Estimates for ideal, clean interfaces

When a DyH2(111) (Fm-3m)/ZrW2(111) (Fd-3m) stack is calculated with estimated r2SCAN+rVV10, the interface separation energy is 2.89 J/m². We ran estimated r2SCAN+rVV10 on a Nd(0001) (P63/mmc)/AlP(111)A (F-43m) stack (remark: this method failed a lab check: work of separation) and found that its interface separation energy is 2.38 J/m². We ran estimated r2SCAN+rVV10 on a Sc2S3(001) (Fddd)/LiB3O5(100) (Pna21) stack and found that its interface separation energy is 1.02 J/m². When a MoS2(0001) (P63/mmc)/Na2Se(110) (Fm-3m) stack is calculated with estimated r2SCAN+rVV10, the interface separation energy is 0.27 J/m². When a ZrRu(100) (Pm-3m)/NiTe2(0001) (P-3m1) stack is calculated with estimated r2SCAN+rVV10, the interface separation energy is 2.78 J/m². When Pm-3n Nb3Pt(110) on Ia-3 Ho2O3(110) is calculated with estimated r2SCAN+rVV10 (remark: this method failed a lab check: work of separation), the interface separation energy is 2.54 J/m². We ran estimated r2SCAN+rVV10 on a TiSi(001) (Pnma)/Mg(10-11) (P63/mmc) stack and found that its interface separation energy is 1.83 J/m². When P6/mmm SrAg5(0001) on C2/m Pt3Si(11-1) is calculated with estimated r2SCAN+rVV10, the interface separation energy is 2.87 J/m². When an Ir(111) (Fm-3m)/Te2O5(001) (P21) stack is calculated with estimated r2SCAN+rVV10 (remark: this method failed a lab check: work of separation), the interface separation energy is 1.39 J/m². When a NbC(100) (Fm-3m)/LaGa2(10-12) (P6/mmm) stack is calculated with estimated r2SCAN+rVV10, the interface separation energy is 1.69 J/m². We ran estimated r2SCAN+rVV10 on Fm-3m ZrC(100) on Pm-3n Nb3Sn(100) and found that its interface separation energy is 2.91 J/m². We ran estimated r2SCAN+rVV10 on Zr(0001) on top of Li2O(111) (antifluorite structure) (remark: this method failed a lab check: a work of adhesion's change between two substrates) and found that its work of interfacial separation per unit area is 0.89 J/m².